# Machine-learning estimates for real and hypothetical materials

With ML-r2SCAN, we obtain for Sr2LaMoO5N [Cmc21] a predicted minimum vertical gap between the valence and conduction bands of 3.47 eV.
Calculations on LuSc<sub>2</sub>Al<sub>6</sub>Ga<sub>3</sub>O<sub>18</sub> [I-4, No. 82] with ML-r2SCAN yield a predicted minimum vertical gap between the valence and conduction bands of 5.00 eV.
Calculations on RbGaTe<sub>2</sub> [I-42d, No. 122] with ML-HSE06 yield a predicted minimum vertical gap between the valence and conduction bands of 2.13 eV.
Calculations on LiFe<sub>4</sub>B<sub>2</sub>N<sub>2</sub>F<sub>10</sub> [P2<sub>1</sub>, No. 4] with ML-r2SCAN+U yield a predicted minimum vertical gap between the valence and conduction bands of 1.11 eV.
Calculations on Li<sub>2</sub>AlGaMo<sub>4</sub>O<sub>16</sub> [R3m, No. 160] with ML-HSE06 yield a predicted minimum vertical gap between the valence and conduction bands of 4.99 eV.
With ML-r2SCAN+rVV10, we obtain for Na<sub>6</sub>ZnBr<sub>8</sub> [Fm-3m, No. 225] a predicted minimum vertical gap between the valence and conduction bands of 3.99 eV.
With ML-r2SCAN+rVV10, we obtain for K<sub>2</sub>RhSbS<sub>5</sub> [P-1, No. 2] a predicted minimum vertical gap between the valence and conduction bands of 1.51 eV.
With ML-r2SCAN0, we obtain for Sr<sub>3</sub>Ga<sub>2</sub>O<sub>6</sub> [P2<sub>1</sub>/c, No. 14] a predicted minimum vertical gap between the valence and conduction bands of 5.63 eV.
With ML-HSE06, we obtain for Eu<sub>2</sub>Mn<sub>3</sub>B<sub>4</sub>O<sub>11</sub> [P2/c, No. 13] a predicted minimum vertical gap between the valence and conduction bands of 2.23 eV.
With ML-r2SCAN+U, we obtain for FrMgVF<sub>6</sub> [Imma, No. 74] a predicted minimum vertical gap between the valence and conduction bands of 1.92 eV.
With ML-HSE06, we obtain for In<sub>2</sub>GaAsO<sub>6</sub> [R3, No. 146] a predicted minimum vertical gap between the valence and conduction bands of 3.42 eV.
Calculations on K<sub>2</sub>SrGeSb<sub>2</sub>(PO<sub>4</sub>)<sub>6</sub> [C2/c, No. 15] with ML-HSE06 yield a predicted minimum vertical gap between the valence and conduction bands of 5.36 eV.
With ML-HSE06, we obtain for Ra<sub>2</sub>HfO<sub>4</sub> [I4/mmm, No. 139] a predicted minimum vertical gap between the valence and conduction bands of 4.98 eV.
Calculations on K<sub>2</sub>PaMn<sub>2</sub>Al<sub>2</sub>Se<sub>6</sub>S [P3m1, No. 156] with ML-r2SCAN+rVV10 yield a predicted minimum vertical gap between the valence and conduction bands of 0.72 eV.
With ML-HSE06, we obtain for Na3NbSe4 [P-421c] a predicted minimum vertical gap between the valence and conduction bands of 2.59 eV.
With ML-r2SCAN, we obtain for Ba3Ta2Ge2N8 [R-3m] a predicted minimum vertical gap between the valence and conduction bands of 2.47 eV.